Estimates for ideal, clean interfaces

## P4/nmm ZrSiS(001) on P-3m1 BaMg2Sb2(0001)
ML-r2SCAN+rVV10 results
remark: this method failed a lab check: work of separation
separation work: 0.45 J/m^2

## Sb2Te(0001) grown on V2C(010)
ML-r2SCAN+rVV10 results
separation work: 2.12 J/m^2

## YScO3(001) grown on AgBr(100)
ML-r2SCAN+rVV10 results
separation work: 0.78 J/m^2

## LiPd(10-10) grown on SrF2(111)
ML-r2SCAN+rVV10 results
remark: this method failed a lab check: work of separation
separation work: 0.64 J/m^2

## ThNi2(10-10) grown on Sc2Se3(001)
ML-r2SCAN+rVV10 results
remark: this method failed a lab check: work of separation
separation work: 1.89 J/m^2

## Pm-3m Ni3Si(111) on Fm-3m Co(100)
ML-r2SCAN+rVV10 results
separation work: 4.3 J/m^2

## Na(110) grown on ThSe2(100)
ML-r2SCAN+rVV10 results
remark: this method failed a lab check: work of separation
separation work: 0.93 J/m^2

## tetragonal PbTiO3(100) grown on PbS(110)
ML-r2SCAN+rVV10 results
separation work: 0.8 J/m^2